Predictions of a model fitted to DFT for real and hypothetical materials:

1. HfTi6Bi6Te11 (P2/m, No. 10): ML-r²SCAN+rVV10 plasma frequency 2.69 eV
2. ZrNiCu (P6_3/mmc, No. 194): ML-r²SCAN plasma frequency 4.81 eV
3. C3RhIr2 (P4/mmm, No. 123): ML-r²SCAN plasma frequency 6.55 eV
4. Zr2Pd9Te (P4/mmm, No. 123): ML-r²SCAN plasma frequency 2.75 eV
5. La2Ni3MgSn4 (Pmm2, No. 25): ML-r²SCAN plasma frequency 3.81 eV
6. Na4La20Te3IrPt2 (C2/m, No. 12): ML-r²SCAN+rVV10 plasma frequency 1.61 eV
7. La3Si4 (Immm, No. 71): ML-r²SCAN plasma frequency 3.11 eV
8. Nb24Fe2PtSO3 (C2, No. 5): ML-r²SCAN plasma frequency 1.74 eV
9. ErFe2Si2 (I4/mmm, No. 139): ML-r²SCAN plasma frequency 4.13 eV
10. Ca16Bi4IrAu3 (I-4, No. 82): ML-r²SCAN plasma frequency 1.30 eV
11. EuY2Rh (Pnma, No. 62): ML-r²SCAN plasma frequency 1.63 eV
12. CaPd2As (Pnma, No. 62): ML-r²SCAN, from the Fermi surface mean plasma frequency 2.38 eV
13. Ca6Ge2ON (Fm-3m): ML-r²SCAN plasma energy in r2SCAN 2.82 eV
14. Y2Hf2Cu4TeIr (R-3m, No. 166): ML-r²SCAN plasma frequency 2.74 eV
15. TiV2Cr (Immm, No. 71): ML-r²SCAN plasma frequency 4.38 eV
16. Sc3Ni3Pd3Rh3Se8S8 (Cm): ML-r²SCAN plasma frequency 1.54 eV
17. TiNb4Rh5 (P4/mmm): ML-r²SCAN plasma frequency 6.30 eV
18. Sr3Zn2V2 (C2/m): ML-r²SCAN plasma frequency 1.85 eV
19. NaWO3 (Cmmm, No. 65): ML-r²SCAN plasma frequency 4.14 eV
20. Ta2AuAl (P4/mmm, No. 123): ML-r²SCAN plasma frequency 5.54 eV
21. CaAl2Sn2 (P-3m1, No. 164): ML-r²SCAN, from the Fermi surface mean plasma frequency 1.83 eV
22. Ho12HfCu3P16 (Cmmm, No. 65): ML-r²SCAN plasma frequency 2.50 eV
23. CrMnFeAs (F-43m, No. 216): ML-r²SCAN plasma frequency 1.91 eV
24. Sc12Fe7Pt (C2/m, No. 12): ML-r²SCAN plasma frequency 1.65 eV